Surrogate-model predictions

Compound	Functional	Remark	W_sep [J m⁻²]
BaNb4O6(001) grown on Ni(111)	ML-r²SCAN+rVV10	-	1.91
P6/mmm SrAg5(11-21) on Pm-3n Nb3Ge(100)	ML-r²SCAN+rVV10	-	2.49
LiTl(110) grown on ScAlN2(110) [wurtzite (10-10)]	ML-r²SCAN+rVV10	this method failed a lab check: work of separation	1.68
NbAs(001) grown on BaS3(001)	ML-r²SCAN+rVV10	this method failed a lab check: work of separation	3.13
R-3m HgIn(01-12) on Fm-3m ZrC(100)	ML-r²SCAN+rVV10	-	1.43
GaAs(100) grown on LaOBr(001)	ML-r²SCAN+rVV10	-	0.43
Au(110) grown on RuAs2(101)	ML-r²SCAN+rVV10	this method failed a lab check: work of separation	2
Tl(0001) grown on hexagonal BN(0001)	ML-r²SCAN+rVV10	this method failed a lab check: work of separation	0.42
LaPd3(100) grown on tetragonal BaTiO3(110)	ML-r²SCAN+rVV10	this method failed a lab check: work of separation	1.3
P63/mcm Zr5Si3(0001) on P6/mmm MgB2(0001)	ML-r²SCAN+rVV10	-	5.02
Sr2B2O5(101) grown on RhF3(01-12)	ML-r²SCAN+rVV10	-	0.89
WTe2(001) grown on cubic CuI(100)	ML-r²SCAN+rVV10	this method failed a lab check: work of separation	0.31
Cr(110) grown on Cr2AlC(10-10)	ML-r²SCAN+rVV10	-	4.01
TmIn3(111) grown on FeRh(111)	ML-r²SCAN+rVV10	-	2.98
AgMg(110) on top of MoB2(01−12) (rhombohedral MoB2 type)	ML-r²SCAN+rVV10	this method has passed no lab check, and failed one on pairs that react	2.51
MgO(100) grown on IrAs3(100)	ML-r²SCAN+rVV10	-	0.37
SiC(110) [F-43m] grown on FeGa3(101)	ML-r²SCAN+rVV10	-	2.96
GaSb(111)B grown on Li3P(0001)	ML-r²SCAN+rVV10	-	1.16
P4bm Ba2TiSi2O8(100) on Pnma Ca2Ge(100)	ML-r²SCAN+rVV10	-	1.01
LiGa(100) grown on MoSi2(101)	ML-r²SCAN+rVV10	-	2.02
CdF2(110) grown on K2MgH4(001)	ML-r²SCAN+rVV10	-	0.78
Pm-3n V3Sb(100) on Pm-3n Mo3Si(111)	ML-r²SCAN+rVV10	-	4.47
Ta2B(101) grown on ScRh3(100)	ML-r²SCAN+rVV10	-	5.56
K(100) grown on hexagonal GaN(10-10)	ML-r²SCAN+rVV10	this method failed a lab check: work of separation	0.92